Surrogate-model predictions for possibly hypothetical materials (not calculations)

1. Mo2CS2 [P-3m1], C and S on each other's sites, charge: 0: ML-r2SCAN+rVV10 formation energy of a pair of neighbouring anti-site defects 3.9 eV
2. SrTeS3 [Pna21, orthorhombic]: ML-r2SCAN+rVV10 effective mass of a hole (m*h) 0.5 mₑ